# ML estimates for known or invented materials

According to ML-DFT-HSE06, the (10-11) rhombohedral Ba4Ce3O10 surface (R-3, rhombohedral) (from the bulk band edges) has an EA of 0.97 eV.